Surrogate-model predictions

Compound	Case	Method	Remark	Ε(-1/-2) − E_V [eV]
monoclinic HfO2	Lu on the Hf sublattice paired with an extra Ni atom between lattice sites at nearest-neighbour distance	ML-HSE06	shallow levels aren't counted	5.51